ferroelectric orthorhombic HfO2 (110) covered by cubic K2O (111) was studied in ML-r²SCAN+rVV10 with HSE06 band edges, where its valence band offset Ev(K2O) − Ev(HfO2) equals 1.5 eV.
Within an ML model of the study of a defect (r²SCAN, against HSE06's band edges), a hydrogen interstitial defect (H_i) in AgGeSiP3 (Cm) (remark: further charges may be stable) is found to have a mid-gap defect formation energy in the most favourable chemical-potential limit of 1.5 eV.
Within ML-r²SCAN, a dilute solid solution of silicon in Sn (I41/amd) is found to have a solution enthalpy referenced to the pure solute element of 0.9 eV.
melt-quenched amorphous Zr0.42Hf0.25Y0.18Ta0.15Ox was studied in ML-r²SCAN (remark: a learned potential made the glass), where its static relative permittivity equals 21.
The (110) surface of SrGeSe2 (Pmn21) (from the bulk band edges) was studied in ML-HSE06, where its E_vac − E_VBM equals 4.7 eV.
Sc11Al20SbO48 (C2) was studied in ML-r²SCANh, where its estimated VBM–CBM gap equals 3.7 eV.
Au4In2Zn2Sc3Y2Ba2 (I-4m2) was studied in ML-r²SCAN, where its B0 equals 58 GPa.
orthorhombic BaB2Se6 (001) covered by SiO2 (110) (I-42d) was studied in ML-r²SCAN+rVV10 with HSE06 band edges, where its valence band offset Ev(SiO2) − Ev(BaB2Se6) equals -3.6 eV.
Ca2Si (Cmcm) was studied in ML-r²SCAN, where its plasma energy equals 0.9 eV.
Within ML-r²SCAN with HSE06 band edges, NiSi/H-terminated diamond (110) (remark: this method failed a lab check) is found to have an n-SBH of 4.9 eV.
F-43m InP(100) on P63mc BeO(11-20) was studied in ML-r²SCAN+rVV10 with HSE06 band edges, where its valence band offset Ev(InP) − Ev(BeO) equals 3.8 eV.
Within ML-r²SCAN+D3, melt-quenched amorphous Ga–As–Te–S (20 at.% Ga, 23 at.% As, 23 at.% Te and 34 at.% S) (remark: a learned potential made the glass) is found to have an E_form of -0.3 eV/atom.